At the ML-r2SCAN+rVV10 level, C₁₅H₁₁ClMnN₃O₄ [P1̄, #2] shows a ΔE(VB1–VB2) of 0.02 eV.
At the ML-r2SCAN level, the scandium magnesium phosphide ScMg₄P₅ [P4/mmm, #123] shows a ρ_calc of 2.7 g cm⁻³.
At the ML-r2SCAN shifted to the HSE06 gap level, the rubidium yttrium copper selenide RbY₂Cu₃Se₅ [Cc, #9] shows a static refractive index n(0) of 2.7.
At the ML-r2SCAN level, the (001) facet of Bi₂GeO₅ [Pnma, #62] shows a predicted Eg(surface) of 2.8 eV.
At the ML-r2SCAN+SOC level, Hf₂MoO₁₂As₂ [Pbcn, #60] shows a valence-band spin-splitting coefficient α of 0.000 eV Å.
At the ML-r2SCAN level, the neutral V_N defect in zirconium titanium nitride ZrTi₄N₄ [P4₂/ncm, #138] shows a ΔM_tot per vacancy of 0.00 μ_B.
At the ML-r2SCAN level, the Gd-Zn-Al compound GdZn₄Al₈ [I4/mmm, #139] shows a stiffness matrix element C11 of 141 GPa.
At the ML-r2SCAN+rVV10 shifted to the HSE06 gap level, C₁₀H₁₂CuN₂O₈Li₂ [P2₁/c, #14] shows a direct absorption edge (α = 10 μm⁻¹) of 4.9 eV.
According to ML-r2SCAN+rVV10, CsGe₃As₃ [Pnma, #62] has a ΔE(VB1–VB2) of 0.01 eV.
According to ML-r2SCAN, SrMn2O4(O2)2 [Fddd] has a vibrational free energy F_vib at T = 100 K of 72 meV atom⁻¹.
At the ML-HSE06 level, the (210) facet of radium zirconium oxide RaZrO₃ [Pm3̄m, #221] (from the bulk band edges) shows an electron affinity of 0.8 eV.
At the ML-r2SCAN level, the Er-Sc-Ga compound ErSc₂Ga₄ [P4₂mc, #105] shows an optical absorption per unit volume of a small spherical particle in water between 700 and 1350 nm of 5.5 μm²/μm³.
According to ML-r2SCAN, the scandium manganese phosphide ScMn₂P₂ [I4/mmm, #139] has a real part of the dielectric function at 633 nm of 2.
At the ML-r2SCAN level, BiInP₂O₈ [C2, #5] shows a polaron-renormalized electron effective mass of 2.6 m_e.
According to ML-r2SCAN, the rubidium copper arsenide Rb₂Cu₃As₂ [C2/m, #12] has an interband contribution to ε2 at 2 eV of 6.0.
At the ML-r2SCAN level, TiMgRhAg [F-43m] shows an Im(ε) at 633 nm of 17.